Predictions of a model fitted to DFT for real and hypothetical materials (not first-principles results)

- IrNiPtRu (No. 99): ML-r2SCAN cohesive energy with SOC 5.59 eV per atom
- In2NSnSr6 (No. 14): ML-r2SCAN+rVV10 cohesive energy with SOC 3.06 eV per atom
- HfLa2Ni9 (No. 1): ML-r2SCAN cohesive energy with SOC 4.84 eV per atom
- GeO3Sn (No. 148): ML-r2SCAN+rVV10 cohesive energy with SOC 4.89 eV per atom
- Ag2BiK3Li2 (No. 9): ML-r2SCAN cohesive energy with SOC 1.91 eV per atom
- TlCuIrO4 (Imma): ML-r2SCAN cohesive energy with SOC 4.03 eV per atom
- LaO5PTi (No. 52): ML-r2SCAN cohesive energy with SOC 6.47 eV per atom
- Au4Sr3 (No. 71): ML-r2SCAN cohesive energy with SOC 3.60 eV per atom
- O6TiTl2Zn (No. 225): ML-r2SCAN cohesive energy with SOC 4.26 eV per atom
- Au2Ir6Mg3Pt6Sr3 (No. 119): ML-r2SCAN cohesive energy with SOC 4.91 eV per atom
- Au5PdTi (No. 65): ML-r2SCAN cohesive energy with SOC 4.06 eV per atom
- Hg8O24Rh4SbTa3 (No. 15): ML-r2SCAN cohesive energy with SOC 4.30 eV per atom
- IrOF (P3m1): ML-r2SCAN+rVV10 cohesive energy with SOC 4.76 eV per atom
- AuBCo3 (No. 12): ML-r2SCAN cohesive energy with SOC 4.68 eV per atom
- CoHfMgNi (No. 216): ML-r2SCAN cohesive energy with SOC 4.49 eV per atom
- Ge2MoRh9 (No. 123): ML-r2SCAN cohesive energy with SOC 5.33 eV per atom
- CrMo4Sn12Ti3V4 (No. 65): ML-r2SCAN cohesive energy with SOC 4.06 eV per atom
- Se5V (No. 189): ML-r2SCAN+rVV10 cohesive energy with SOC 3.34 eV per atom
- ZnTaN2 (R3m): ML-r2SCAN cohesive energy with SOC 5.43 eV per atom
- Co2NbSn (Fm-3m): ML-r2SCAN cohesive energy with SOC 4.83 eV per atom
- Co7Hf6In16 (No. 225): ML-r2SCAN cohesive energy with SOC 3.68 eV per atom
- In27Bi25O (P1): ML-r2SCAN+rVV10 cohesive energy with SOC 2.35 eV per atom
- O8Os2Ra (No. 12): ML-r2SCAN+rVV10 cohesive energy with SOC 5.24 eV per atom
- bismuth tantalate (BiTaO4) (No. 15): ML-r2SCAN cohesive energy with SOC 5.74 eV per atom
- Ir3NiSc2 (No. 166): ML-r2SCAN cohesive energy with SOC 6.09 eV per atom
- BCoFe7GaPt6Sr2 (No. 35): ML-r2SCAN cohesive energy with SOC 4.85 eV per atom
- Ba2Cu2Ir8La6Sr5 (No. 115): ML-r2SCAN cohesive energy with SOC 4.57 eV per atom
- Ca3CuPt3 (No. 63): ML-r2SCAN cohesive energy with SOC 4.47 eV per atom
- ordered SrAlInSe1.5S1.5 (No. 129): ML-r2SCAN cohesive energy with SOC 4.00 eV per atom
- NPtTi3 (No. 221): ML-r2SCAN cohesive energy with SOC 6.15 eV per atom
- AlGd2Ir3P4 (No. 115): ML-r2SCAN cohesive energy with SOC 5.51 eV per atom
- Mn11Pb8 (Pnma): ML-r2SCAN cohesive energy with SOC 2.62 eV per atom